# Predictions of a model fitted to DFT for known or invented materials (not simulated directly)

ML-DFT-r2SCAN gives Ni7Co4Si (P-1) a resistivity times mean free path of 10 ×10⁻¹⁶ Ω m².

ML-DFT-r2SCAN predicts that ordered Sr0.5Ca0.5CuSi (P-3m1) has a resistivity times mean free path of 14 ×10⁻¹⁶ Ω m².

ML-DFT-r2SCAN predicts that Rh4La2NSb3 (P-4m2) has a resistivity times mean free path of 22 ×10⁻¹⁶ Ω m².

ML-DFT-r2SCAN predicts that Ce3Al (Fdd2) has a resistivity times mean free path of 29 ×10⁻¹⁶ Ω m².

ML-DFT-r2SCAN gives AgIrSrSc (P4mm) a resistivity times mean free path of 14 ×10⁻¹⁶ Ω m².

ML-DFT-r2SCAN gives PtTbGe (P4/nmm) a resistivity times mean free path of 16 ×10⁻¹⁶ Ω m².

ML-DFT-r2SCAN predicts that Ir5Mn8Ti (Cmmm) has a resistivity times mean free path of 23 ×10⁻¹⁶ Ω m².

ML-r2SCAN+rVV10 predicts that ordered SnTe1.75Se0.25As (P-6m2) has a resistivity times mean free path of 69 ×10⁻¹⁶ Ω m².

ML-DFT-r2SCAN gives Sn2Sc6Sb (P-62m) a resistivity times mean free path of 29 ×10⁻¹⁶ Ω m².

ML-DFT-r2SCAN predicts that Ca3CdSi2 (P4/mmm) has a resistivity times mean free path of 20 ×10⁻¹⁶ Ω m².

ML-DFT-r2SCAN gives NbHf2N4 (Fd-3m) a resistivity times mean free path of 20 ×10⁻¹⁶ Ω m².

ML-DFT-r2SCAN predicts that ordered BaPd2Sn1.5Ge0.5 (P-4m2) has a resistivity times mean free path of 16 ×10⁻¹⁶ Ω m².

ML-DFT-r2SCAN gives AlRuFeCr (F-43m) a resistivity times mean free path of 18 ×10⁻¹⁶ Ω m².

ML-DFT-r2SCAN gives Ga2Cu6Tm3 (Im-3m) a resistivity times mean free path of 23 ×10⁻¹⁶ Ω m².

ML-DFT-r2SCAN predicts that InRuZr6 (R-3) has a resistivity times mean free path of 16 ×10⁻¹⁶ Ω m².

ML-DFT-r2SCAN gives CrNiAu (P-62m) a resistivity times mean free path of 18 ×10⁻¹⁶ Ω m².

ML-DFT-r2SCAN predicts that IrCo3Ni4 (C2/m) has a resistivity times mean free path of 8 ×10⁻¹⁶ Ω m².

ML-DFT-r2SCAN predicts that PdLaAs2 (Cmcm) has a resistivity times mean free path of 18 ×10⁻¹⁶ Ω m².

ML-DFT-r2SCAN predicts that Al2PtTe4 (C2/m) has a resistivity times mean free path of 79 ×10⁻¹⁶ Ω m².

ML-DFT-r2SCAN predicts that TaMgB4 (P6/mmm) has a resistivity times mean free path of 12 ×10⁻¹⁶ Ω m².

ML-DFT-r2SCAN predicts that SnCu4Zn5 (P4/mmm) has a resistivity times mean free path of 9 ×10⁻¹⁶ Ω m².

ML-r2SCAN+rVV10 gives Ba3La3YTa2Te13 (Pmm2) a resistivity times mean free path of 86 ×10⁻¹⁶ Ω m².

ML-DFT-r2SCAN predicts that LaIr3In2 (P6/mmm) has a resistivity times mean free path of 13 ×10⁻¹⁶ Ω m².

ML-DFT-r2SCAN gives ZnAg2Sr2 (C2/c) a resistivity times mean free path of 22 ×10⁻¹⁶ Ω m².